* LiBa₂Sn in Pnma, no. 62: ML-r²SCAN incompressibility 18 GPa
* Sn₃IrMo₄O₁₆ in Pm, no. 6: ML-r²SCAN incompressibility 40 GPa
* TiPd5Cu4 in P4/mmm: ML-r²SCAN electrical resistivity at 300 K 10 micro-ohm cm
* La3Fe2Ni7Rh12 in R-3m: ML-r²SCAN incompressibility 173 GPa
* Al₂₄Zn₂SiCl₂₄O₂₅ in I4₁md, no. 109: ML-r2SCAN+rVV10 electron effective mass 1.1 m_e
* amorphous Hf57Y26Ti17 oxide: ML-r2SCAN+rVV10 (remark: a learned potential made the glass) density ρ 7.5 g/cm3
* β-Al₀.₂₅In₀.₂₅Ga₁.₅O₃/β-Al₁.₅In₀.₂₅Ga₀.₂₅O₃ heterojunction, (001) orientation, at the in-plane lattice constant of β-Al₀.₂₅In₀.₂₅Ga₁.₅O₃: an ML model of a dielectric-dependent hybrid with spin–orbit coupling (remark: this method failed a lab check) barrier height for holes going from β-Al₀.₂₅In₀.₂₅Ga₁.₅O₃ to β-Al₁.₅In₀.₂₅Ga₀.₂₅O₃ 0.3 eV
* Cs₃AlAs₂ in Pbca, no. 61: ML-r2SCAN+rVV10 incompressibility 17 GPa
* a-Ta₁₈.₇Si₁₀.₃Hf₁.₂O₆₉.₈: ML-r²SCAN (remark: a learned potential made the glass) ε(0) 11
* a-ZrO₂–crystalline Zr₃MoC₄ interface: ML-r²SCAN (remark: a learned potential made the glass; this method failed a lab check) effective gate work function φ_m,eff 4.0 eV
* (001)-oriented Rb₂ZrO₂F₂ surface in I4/mmm, no. 139: ML-r²SCAN IP 3.2 eV
* amorphous La71Sr29 oxide: ML-r2SCAN+rVV10 (remark: a learned potential made the glass) tensile modulus 65 GPa
* a-Si–Al–O–N (32.7 at.% Si, 4.5 at.% Al, 44.6 at.% O and 18.2 at.% N): an ML model of a learned potential density ρ 2.6 g/cm3
* Ca₃PaV₂O₉ in Cm, no. 8: ML-r2SCAN+U E_form -3.2 eV per atom
* a-ZrO₂–crystalline HfNbN₂ interface: ML-r²SCAN (remark: a learned potential made the glass; this method failed a lab check) effective gate work function φ_m,eff 3.8 eV
* PrNiBi2 in P4/nmm: ML-r²SCAN E_form -0.6 eV per atom
* ReH2N3 in P-4m2: ML-r²SCAN electron effective mass 0.8 m_e
* K₃Pt₃Si₂Bi in P6̄2m, no. 189: ML-GGA-PBEsol incompressibility 52 GPa
* monolayer MoS₂ supported on Mo(111): ML-r2SCAN+rVV10 work of separation without relaxation 2.1 J m-2
* Immm Li2PdO2(001) on P4/nmm LaOCl(001): ML-r2SCAN+rVV10 (remark: this method failed a lab check) ideal work of separation (W_sep) 0.4 J m-2
* Ba₃AlF₉ in Pnma, no. 62, Se_F defect: ML-r2SCAN with HSE06 band edges (remark: further charges may be stable) acceptor ionization energy (0/−1) 4.3 eV
* PbAl₂SiO₆ in C2/c, no. 15: ML-r²SCAN incompressibility 84 GPa
* Ac₈Te₄SeS₃ in R3̄m, no. 166: ML-r2SCAN+rVV10 incompressibility 64 GPa
* amorphous CrAl alloy (atomic ratio Cr:Al = 79:21): ML-r²SCAN (remark: a learned potential made the glass) density ρ 5.7 g/cm3
* amorphous SiO2/HfO2 with an oxide layer of 75% Ca and 25% Dy: ML-r²SCAN (remark: a learned potential made the glass; this method failed a lab check; the HfO2 is largely crystalline) threshold voltage shift -0.77 V
* Mg₂BiSbO₆ in R3, no. 146: ML-HSE predicted E_g 4.0 eV
* La9Y8Ag2 in P3m1: ML-r²SCAN modulus of rigidity 19 GPa
* Y₄Sn₆Te₉Se₉ in P1, no. 1: ML-r2SCAN+rVV10 incompressibility 25 GPa
* Nb₃OSe₃ in P6₃/m, no. 176, neutral V_Nb defect, Nb-rich: ML-r2SCAN+rVV10 formation energy E_f 2.1 eV
* Tl₄As₂S₅ in Cm, no. 8: ML-r2SCAN+rVV10 valence-band hole effective mass 0.9 m_e
* In7AlSb8 in F-43m, In vacancy, in the growth that favours it most: ML-r2SCAN+rVV10 with HSE06 band edges (remark: further charges may be stable) E_form (E_F at midgap) 2.1 eV
* Nb₄PS₄ in I4/mcm, no. 140: ML-r²SCAN E_form -1.1 eV per atom